# Output of a DFT surrogate

intermetallic Zn4Sn5Ga (201) (space group P4/m); ML-DFT-r2SCAN; surface energy per unit area: 0.45 J/m²